| Formula | Symmetry | Theory | Predicted onset above band gap [eV] |
|---|---|---|---|
| tetragonal MgCd7Ag16Sn8Te32 | I-42m, #121 | ML-r2SCAN+rVV10 shifted to the HSE06 gap | 0.04 |
| tetragonal Rb3TlS2 | P-4m2, #115 | ML-r2SCAN+rVV10 shifted to the HSE06 gap | 0.18 |
| PbTi(SrO3)2 | R-3 | ML-r2SCAN shifted to the HSE06 gap | 0.41 |
| tetragonal TlBi4SbSe6S2 | P-4, #81 | ML-r2SCAN+rVV10 shifted to the HSE06 gap | 0.37 |
| orthorhombic Gd2Y4O9 | Pbam, #55 | ML-r2SCAN shifted to the HSE06 gap | 0.32 |
| triclinic C10H14N2O6Bi2 | P1, #1 | ML-r2SCAN+rVV10 shifted to the HSE06 gap | 0.13 |
| orthorhombic Ag3IH2 | Imm2, #44 | ML-r2SCAN+rVV10 shifted to the HSE06 gap | 0.20 |
| triclinic Ca30H30N2O16Y2 | P-1, #2 | ML-r2SCAN+rVV10 shifted to the HSE06 gap | 0.27 |
| C7H9Br3O2 | P-1 | ML-r2SCAN+rVV10 shifted to the HSE06 gap | 0.09 |
| monoclinic EuMnCl6 | C2/c, #15 | ML-r2SCAN+rVV10 shifted to the HSE06 gap | 0.07 |
| cubic Bi4Si3O12 | I-43d, #220 | ML-r2SCAN shifted to the HSE06 gap | 0.08 |
| K3PuThTiO8 | P-3m1 | ML-r2SCAN shifted to the HSE06 gap | 0.17 |
| La4ReSi5O18 | I41/a | ML-r2SCAN shifted to the HSE06 gap | 0.22 |
| Ag3As4P8 | C2/c | ML-r2SCAN+rVV10 shifted to the HSE06 gap | 0.34 |
| orthorhombic LiHgInF6 | Imma, #74 | ML-r2SCAN shifted to the HSE06 gap | 0.93 |
| orthorhombic K2CaI3Br | Immm, #71 | ML-r2SCAN shifted to the HSE06 gap+SOC | 0.15 |